- N2Pt7In2 (Immm): ML-r²SCAN elastic constant (C11) 289 GPa
- YTh2FeCoSi4 (I-4m2): ML-r²SCAN elastic constant (C11) 199 GPa
- Na2AgP (Cmcm): ML-r2SCAN+rVV10 elastic constant (C11) 73 GPa
- NpMnGaPt6 (C2/c): ML-r²SCAN elastic constant (C11) 269 GPa
- RbY4MnInSnN4 (P-6m2): ML-r²SCAN elastic constant (C11) 185 GPa
- PrSb3O9 (P21/m): ML-r²SCAN elastic constant (C11) 246 GPa
- Sr2AgIn (P4/mmm): ML-r²SCAN elastic constant (C11) 49 GPa
- HfCoGa (P-62m): ML-r²SCAN elastic constant (C11) 258 GPa
- BiSr3O2(RhO3)2Br (Pmmn): ML-r2SCAN+rVV10 elastic constant (C11) 165 GPa
- Ce3Pd20P6 (Fm-3m): ML-r²SCAN elastic constant (C11) 203 GPa
- Zr6ZnTe2 (P-62m): ML-r²SCAN elastic constant (C11) 192 GPa
- HfFeNiP2 (I-4m2): ML-r²SCAN elastic constant (C11) 316 GPa
- CaGa3Sn (Imm2): ML-r²SCAN elastic constant (C11) 69 GPa
- TiCrSnO6 (P42nm): ML-r2SCAN+U elastic constant (C11) 287 GPa
- AgCoGa (P-62m): ML-r²SCAN elastic constant (C11) 180 GPa
- Hf2AlSi (Amm2): ML-r²SCAN elastic constant (C11) 235 GPa
- Sr3Rh3Sn (Cmcm): ML-r²SCAN elastic constant (C11) 98 GPa
- HfNb2AlB8 (Fmmm): ML-r²SCAN elastic constant (C11) 599 GPa
- Zr2TaB6 (P6/mmm): ML-r²SCAN elastic constant (C11) 603 GPa
- La2Cu2Zn3 (C2/m): ML-r²SCAN elastic constant (C11) 96 GPa
- CaIrRu12O52 (Cm): ML-r²SCAN elastic constant (C11) 30 GPa
- ordered Ba0.5Ca0.5PtSn2 (Amm2): ML-r²SCAN elastic constant (C11) 105 GPa
- ordered Ba0.75Ca0.25O (P1): ML-r2SCAN+U elastic constant (C11) 116 GPa
- Tm15Zr4In3Ru6 (Fmm2): ML-r²SCAN elastic constant (C11) 134 GPa
- Y5ScS4 (I4/m): ML-r²SCAN elastic constant (C11) 153 GPa
- Mg4CoZn (I4/mcm): ML-r²SCAN elastic constant (C11) 89 GPa
- SrGa4Se7 (Pc): ML-r2SCAN+rVV10 elastic constant (C11) 56 GPa
- La2In3Zn (Cm): ML-r²SCAN elastic constant (C11) 107 GPa
- BaRhAl4Si2 (P4/mmm): ML-r²SCAN elastic constant (C11) 165 GPa
- ScCo4Al (P-6m2): ML-r²SCAN elastic constant (C11) 223 GPa
- Pt4CoRh (I422): ML-r²SCAN elastic constant (C11) 371 GPa
- Eu3Pt4As4 (Pmmm): ML-r²SCAN elastic constant (C11) 147 GPa